Machine-learning estimates, not calculations

Task: estimate the ML-r2SCAN+rVV10 result for a hexagonal Pt2B(0001)/rhombohedral GeTe(11-20) stack (remark: this method failed a lab check: work of separation).
Answer: work of separation W_sep 1.76 J/m2

Task: estimate the ML-r2SCAN+rVV10 result for an orthorhombic TiSi(001)/cubic MgAg(110) stack.
Answer: work of separation W_sep 1.9 J/m2

Q: What does ML-r2SCAN+rVV10 give for Im-3m Li(110) on P-3m1 SrMg2As2(0001) (remark: this method failed a lab check: work of separation)?
A: The work of separation W_sep is 0.92 J/m2.

Task: estimate the ML-r2SCAN+rVV10 result for a hexagonal Y5Ge3(10-10)/cubic SrZrO3(100) stack (remark: this method failed a lab check: work of separation).
Answer: work of separation W_sep 1.84 J/m2

Task: estimate the ML-r2SCAN+rVV10 result for a hexagonal Er(10-10)/tetragonal TaO2(110) stack.
Answer: work of separation W_sep 3.35 J/m2

Q: What does ML-r2SCAN+rVV10 give for P-6m2 LiPd(0001) on Pnma Ca3SiO(100) (remark: this method failed a lab check: work of separation)?
A: The work of separation W_sep is 1.7 J/m2.

Q: What does ML-r2SCAN+rVV10 give for a hexagonal Pm(0001)/orthorhombic CuSe2(001) stack?
A: The work of separation W_sep is 3.32 J/m2.

Task: estimate the ML-r2SCAN+rVV10 result for a tetragonal Cr5B3(101)/cubic Ge(110) stack (remark: this method failed a lab check: work of separation).
Answer: work of separation W_sep 3.4 J/m2

Q: What does ML-r2SCAN+rVV10 give for a cubic Rh(100)/orthorhombic Ga(001) stack?
A: The work of separation W_sep is 4.33 J/m2.

Q: What does ML-r2SCAN+rVV10 give for an orthorhombic SrNbO3(010)/cubic HoRh(111) stack?
A: The work of separation W_sep is 2.75 J/m2.

Task: estimate the ML-r2SCAN+rVV10 result for Fd-3m YNi2(111) on Pm-3m PdCu3(111).
Answer: work of separation W_sep 3.37 J/m2

Q: What does ML-r2SCAN+rVV10 give for a cubic LaRh2(111)/rhombohedral Ti8C5(0001) stack?
A: The work of separation W_sep is 3.22 J/m2.